Surrogate-model predictions

Formula	Symmetry	Case	Theory	Remark	Result
zinc oxide	-	(Sn_Zn–Sc_Zn) defect complex	ML-HSE06	shallow levels aren't counted	(+3/+2) defect level above the top of the valence band 1.92 eV
ZrSiO4	I41/amd	Al on Si's site next to Lu on Zr's site	ML-estimated HSE06	shallow levels aren't counted	(0/−1) defect level above the top of the valence band 0.61 eV